A machine-learned model estimated all of the following values to approximate the stated functional; they are not calculations or measurements. Some random noise has been added.

Applied to the Rh(001)/fluorite-type ThO2(111) stack with an amount of C equivalent to 1/4 ML between the layers (remark: not checked against measurements), surrogate r2SCAN gives the interfacial work of separation (both surfaces relaxed, impurity retained by the one that binds it more strongly) as 0.9 J/m2.
The surrogate r2SCAN functional places the segregation energy (minimum dopant energy over interface sites minus its energy within the semiconductor) for a single W interstitial at the Si(111) face beneath a layer of YGe (CrB type) (remark: an idealized interface) at about -1.7 eV.
Here the pair binding energy (energy of the isolated neutral defects minus that of the neutral pair) for Pt occupying one Si site and an extra Cr atom between lattice sites in adjacent positions in the SiGe, ordered as zinc blende (the real alloy is random) lattice is given by surrogate HSE06 as 1.87 eV.
The table lists the surrogate HSE06 pair binding energy (neutral charge states, negative if unbound) for one N atom in an interstitial position adjacent to Si on the Zn sublattice in zinc-blende ZnSe as about 3.4 eV.
In surrogate r2SCAN+rVV10, the relaxed work of separation (impurity left on the energetically preferred surface) associated with Li(110) on anti-CdI2-type Ta2C(0001) with N at an areal density of 10.1 nm^-2 trapped beneath the film (remark: this method has passed no lab check, and failed one on pairs that react) is 3.7 J/m².
